Machine-learning estimates, not calculations

Q: What does surrogate r2SCAN+rVV10 give for Fm-3m ErSb(100) on P-1 In4Sn3O12(001) (remark: this method failed a lab check: work of separation)?
A: The work of separation is 1.69 J/m².

Task: estimate the surrogate r2SCAN+rVV10 result for Fm-3m ZrB12(110) on Cmcm HfSi2(010).
Answer: work of separation 3.97 J/m²